Machine-learning estimates, not calculations

Pt2B(0001) [P63/mmc] on CuRhO2(10-14) [R-3m]; ML-predicted r²SCAN+rVV10 (remark: this method failed a lab check: work of separation); work of separation 1.54 J/m²
P4/mmm TaRu(101) on P42/mnm NiF2(100); ML-predicted r²SCAN+rVV10 (remark: this method failed a lab check: work of separation); work of separation 2.15 J/m²
TaRu(101) [P4/mmm] on CoAl(100) [Pm-3m]; ML-predicted r²SCAN+rVV10; work of separation 5.51 J/m²
Hf2Ge(112) [I4/mcm] on Ta(110) [Im-3m]; ML-predicted r²SCAN+rVV10; work of separation 3.93 J/m²
P-3m1 Zr5Te6(10-10) on Pnma Ni2Ge(100); ML-predicted r²SCAN+rVV10; work of separation 1.89 J/m²
Bi4Se3(0001) [R-3m] on C(111) [Fd-3m]; ML-predicted r²SCAN+rVV10 (remark: this method failed a lab check: work of separation); work of separation 1.75 J/m²
NbRu(111) [P4/mmm] on Au2O3(110) [Fdd2]; ML-predicted r²SCAN+rVV10 (remark: this method failed a lab check: work of separation); work of separation 6.56 J/m²
Mo3Ge(111) [Pm-3n] on Zn(0001) [P63/mmc]; ML-predicted r²SCAN+rVV10; work of separation 3.26 J/m²
Ni3Si(110) [Pm-3m] on TiIr3(110) [Pm-3m]; ML-predicted r²SCAN+rVV10; work of separation 5.45 J/m²
V(110) [Im-3m] on ZrMo2(110) [Fd-3m]; ML-predicted r²SCAN+rVV10; work of separation 4.76 J/m²
Ti2AlC(0001) [P63/mmc] on Ca2ZnN2(110) [I4/mmm]; ML-predicted r²SCAN+rVV10 (remark: this method failed a lab check: work of separation); work of separation 3.6 J/m²
I4/m Nb5Te4(100) on Pm-3n Nb3Sn(110); ML-predicted r²SCAN+rVV10; work of separation 1.89 J/m²
SrTl(110) [Pm-3m] on RbHoS2(10-14) [R-3m]; ML-predicted r²SCAN+rVV10 (remark: this method failed a lab check: work of separation); work of separation 0.87 J/m²
Ni(111) on CeO2(111) (fluorite structure); ML-predicted r²SCAN+rVV10 (remark: this method failed a lab check: a work of adhesion's change between two substrates); work of separation 1.87 J/m²
YP(100) [Fm-3m] on Be(0001) [P63/mmc]; ML-predicted r²SCAN+rVV10; work of separation 1.28 J/m²
P4/mmm FeNi(100) on Pnma LaCrO3(100); ML-predicted r²SCAN+rVV10 (remark: this method failed a lab check: work of separation); work of separation 1.42 J/m²